Machine-learning estimates, not calculations

Bi(0001) bonded to BaO(110); ML-r2SCAN+rVV10 (remark: this method failed a lab check: a work of adhesion's change between two substrates); work of separation 0.64 J/m²
GaAs(100) (F-43m) deposited on SrSnO3(101) (Pnma); ML-r2SCAN+rVV10; work of separation 1.47 J/m²
Sb2Te(0001) (P-3m1) deposited on Rh(110) (Fm-3m); ML-r2SCAN+rVV10; work of separation 2.87 J/m²
Zr5Te4(110) (I4/m) deposited on SrH2(100) (Pnma); ML-r2SCAN+rVV10 (remark: this method failed a lab check: work of separation); work of separation 1.08 J/m²
Pt5Se4(001) (P21/c) deposited on TiTc(100) (Pm-3m); ML-r2SCAN+rVV10; work of separation 2.88 J/m²
Ti3InN(111) (Pm-3m) deposited on MgCu2(111) (Fd-3m); ML-r2SCAN+rVV10; work of separation 3.56 J/m²
LaRh2(110) (Fd-3m) deposited on La(100) (Fm-3m); ML-r2SCAN+rVV10; work of separation 3.4 J/m²
ScRh3(100) (Pm-3m) deposited on Ge(110) (Fd-3m); ML-r2SCAN+rVV10 (remark: this method failed a lab check: work of separation); work of separation 4.21 J/m²
P4/nmm TaMoN(001) on I4/mcm V5Si3(100); ML-r2SCAN+rVV10; work of separation 2.93 J/m²
Nb3Pt(100) (Pm-3n) deposited on C(110) (Fd-3m); ML-r2SCAN+rVV10 (remark: this method failed a lab check: work of separation); work of separation 4.91 J/m²
Tm(0001) (P63/mmc) deposited on MoO3(100) (Pnma); ML-r2SCAN+rVV10 (remark: this method failed a lab check: work of separation); work of separation 5.02 J/m²
Au(100) (Fm-3m) deposited on ScTe(10-11) (P63/mmc); ML-r2SCAN+rVV10; work of separation 2.58 J/m²
TiGe2(001) (Fddd) deposited on Ba3V2O8(0001) (R-3m); ML-r2SCAN+rVV10 (remark: this method failed a lab check: work of separation); work of separation 0.55 J/m²
SiO2(110) (I-42d) deposited on GaF3(01-12) (R-3c); ML-r2SCAN+rVV10; work of separation 2.67 J/m²
PdAs2(110) (Pa-3) deposited on Ni3Sn4(001) (C2/m); ML-r2SCAN+rVV10; work of separation 1.7 J/m²
Mg(10-10) (P63/mmc) deposited on GaS(0001) (P63/mmc); ML-r2SCAN+rVV10 (remark: this method failed a lab check: work of separation); work of separation 0.39 J/m²
V3B4(001) (Immm) deposited on BaZrO3(100) (Pm-3m); ML-r2SCAN+rVV10 (remark: this method failed a lab check: work of separation); work of separation 3.87 J/m²
R3m NiS(02-21) on P-3m1 HfTe2(0001); ML-r2SCAN+rVV10; work of separation 0.45 J/m²
NiMnSb(111) (F-43m) deposited on Ag(100) (Fm-3m); ML-r2SCAN+rVV10; work of separation 2.28 J/m²
NaCl(110) (Fm-3m) deposited on CoAl2O4(100) (Fd-3m); ML-r2SCAN+rVV10; work of separation 1 J/m²
Ti4O5(001) (I4/m) deposited on TaB(010) (Cmcm); ML-r2SCAN+rVV10; work of separation 3.85 J/m²
MoSi2(110) (I4/mmm) deposited on Nb2AlC(0001) (P63/mmc); ML-r2SCAN+rVV10; work of separation 4.96 J/m²
TbMg(100) (Pm-3m) deposited on Nb3Si(100) (P42/n); ML-r2SCAN+rVV10; work of separation 3.08 J/m²
LaRh(010) (Cmcm) deposited on K2SnCl6(110) (Fm-3m); ML-r2SCAN+rVV10 (remark: this method failed a lab check: work of separation); work of separation 1.33 J/m²